# Surrogate-model predictions (not simulated directly)

Task: estimate the ML-r2SCAN result for C2S [P2_1/c].
Answer: ε_inf 3.05